Surrogate-model predictions

- wurtzite GaN in P63mc, P on N's site next to interstitial vanadium (V, which isn't a vacancy): surrogate hybrid DFT (HSE06) E_bind (energy released on pairing) for E_F at the CBM 0.41 eV
- zinc-blende ZnS in F-43m, Sn on Zn's site next to Sn on Zn's site: surrogate hybrid DFT (HSE06) E_bind (energy released on pairing) for neutral pair from neutral constituents 0.46 eV
- 4H-SiC in P63mc, O on C's site next to Sc on Si's site: ML-estimated hybrid DFT (HSE06) E_bind (energy released on pairing) for E_F at the CBM 1.57 eV
- rocksalt magnesia, Ge–Li defect pair (Ge_{Mg}–Li_{i}): estimated hybrid DFT (HSE06) E_bind (energy released on pairing) for (Ge_{Mg}-Li_{i})^3+ from Ge_{Mg}^2+ + Li_{i}^+ -0.7 eV
- beta-Si3N4 in P63/m, vacancy of N next to interstitial K: estimated hybrid DFT (HSE06) E_bind (energy released on pairing) for (V_{N}-K_{i})^2- from V_{N}^- + K_{i}^- 2.98 eV
- α-quartz silicon dioxide in P3_221, N–Se defect pair (NO–SeO): ML-predicted hybrid DFT (HSE06) E_bind (energy released on pairing) for (N_{O}-Se_{O})^0 from N_{O}^0 + Se_{O}^0 0.36 eV
- monoclinic HfO2 in P21/c, Al on Hf's site next to Sr on Hf's site: ML-estimated hybrid DFT (HSE06) E_bind (energy released on pairing) for (Al_{Hf}-Sr_{Hf})^3- from Al_{Hf}^- + Sr_{Hf}^2- 0.22 eV
- bixbyite indium sesquioxide, As–Ge defect pair (AsO–GeIn): ML-predicted hybrid DFT (HSE06) E_bind (energy released on pairing) for (As_{O}-Ge_{In})^6+ from As_{O}^5+ + Ge_{In}^+ -0.91 eV
- hexagonal La2O3 in P-3m1, N on O's site next to interstitial C: surrogate hybrid DFT (HSE06) E_bind (energy released on pairing) for (N_{O}-C_{i})^3- from N_{O}^- + C_{i}^2- 0.01 eV
- theta-aluminium oxide, As–Ge defect pair (AsO–GeAl): ML-predicted hybrid DFT (HSE06) E_bind (energy released on pairing) for (As_{O}-Ge_{Al})^4+ from As_{O}^3+ + Ge_{Al}^+ -1.43 eV
- α-stannous oxide, Br–F defect pair (Br_{O}–F_{i}): ML-hybrid DFT (HSE06) E_bind (energy released on pairing) for (Br_{O}-F_{i})^0 from Br_{O}^+ + F_{i}^- 0.48 eV
- cubic gallium(III) arsenide, Be–Li defect pair (BeGa–LiGa): ML-predicted hybrid DFT (HSE06) E_bind (energy released on pairing) for (Be_{Ga}-Li_{Ga})^0 from Be_{Ga}^- + Li_{Ga}^0 + h⁺ 0.18 eV
- zinc-blende SiGe in F-43m, B on Ge's site next to O on Si's site, an ordered alloy: ML-estimated hybrid DFT (HSE06) E_bind (energy released on pairing) for (B_{Ge}-O_{Si})^+ from B_{Ge}^- + O_{Si}^2+ 0.87 eV
- CuAu-I ordered InGaAs2 in P-4m2, Ag–vacancy defect pair (AgIn–VGa), an ordered alloy: ML-estimated hybrid DFT (HSE06) E_bind (energy released on pairing) for (Ag_{In}-V_{Ga})^- from Ag_{In}^0 + V_{Ga}^- 0.67 eV
- h-BN in P63/mmc, Be on B's site next to Ti on B's site: ML-predicted hybrid DFT (HSE06) E_bind (energy released on pairing) for E_F at the CBM -0.5 eV
- wurtzite aluminum nitride, Sn–Ti defect pair (SnAl–TiAl): ML-hybrid DFT (HSE06) E_bind (energy released on pairing) for (Sn_{Al}-Ti_{Al})^0 from Sn_{Al}^0 + Ti_{Al}^0 0.66 eV
- α-quartz GeO2 in P3121, Ga on Ge's site next to Mg on Ge's site: ML-hybrid DFT (HSE06) E_bind (energy released on pairing) for (Ga_{Ge}-Mg_{Ge})^0 from Ga_{Ge}^0 + Mg_{Ge}^0 1.49 eV
- diamond cubic Si in Fd-3m, interstitial F next to interstitial Fe: ML-predicted hybrid DFT (HSE06) E_bind (energy released on pairing) for (F_{i}-Fe_{i})^+ from F_{i}^+ + Fe_{i}^0 0.45 eV
- carbon in Fd-3m, Al–Re defect pair (AlC–ReC): ML-hybrid DFT (HSE06) E_bind (energy released on pairing) for E_F at midgap 2.06 eV
- HZO in Pc, Sr–O defect pair (Sr_{Hf}–O_{i}), an ordered alloy: ML-hybrid DFT (HSE06) E_bind (energy released on pairing) for (Sr_{Hf}-O_{i})^2+ from Sr_{Hf}^0 + O_{i}^2+ 1.31 eV
- IGZO in P2/m, Zr–vacancy defect pair (ZrZn–VGa), an ordered alloy: surrogate hybrid DFT (HSE06) E_bind (energy released on pairing) for neutral pair from neutral constituents 4.6 eV
- zinc-blende AlAs in F-43m, In on Al's site next to S on As's site: ML-hybrid DFT (HSE06) E_bind (energy released on pairing) for (In_{Al}-S_{As})^+ from In_{Al}^0 + S_{As}^+ 0.19 eV
- diamond-cubic germanium, H–Li defect pair (H_{i}–Li_{i}): estimated hybrid DFT (HSE06) E_bind (energy released on pairing) for E_F at the VBM 0.02 eV
- beta-gallia, Cu–Ge defect pair (CuGa–GeGa): ML-estimated hybrid DFT (HSE06) E_bind (energy released on pairing) for (Cu_{Ga}-Ge_{Ga})^0 from Cu_{Ga}^- + Ge_{Ga}^+ 0.54 eV